Formula; Space group; Case; Functional; Defect formation energy without geometry optimisation [eV]
Bi2(SeO4)3; No. 15; neutral missing Bi atom, in the bismuth-rich limit; ML-r²SCAN; 10.4
Zr3O3C5; No. 194; neutral missing C atom, in the carbon-rich limit; ML-r²SCAN; 1.59
CoV3O9; No. 15; neutral missing O atom, in the oxygen-rich limit; ML-r²SCAN; 4.28
La5Si3; No. 12; neutral missing La atom, in the lanthanum-rich limit; ML-r²SCAN; 2.07
HfS2; No. 164; neutral missing S atom, in the sulfur-rich limit; ML-r2SCAN+rVV10; 4.63
CaZn2Sb2; Pnma; neutral Ca vacancy, Ca-rich; ML-r2SCAN+rVV10; 2.74
NaNpN2; No. 12; neutral missing N atom, in the nitrogen-rich limit; ML-r²SCAN; 3.00
Gd2MoO6; No. 19; neutral missing O atom, in the oxygen-rich limit; ML-r²SCAN; 5.7
SrY9Ga2S8; No. 123; neutral missing Y atom, in the yttrium-rich limit; ML-r²SCAN; 2.33
VMnGaC; No. 164; neutral missing C atom, in the carbon-rich limit; ML-r²SCAN; 1.31
MgSb2S4; Pbam; neutral S vacancy, S-rich; ML-r2SCAN+rVV10; 2.41
SrAg2Te2; No. 62; neutral missing Ag atom, in the silver-rich limit; ML-r2SCAN+rVV10; 0.57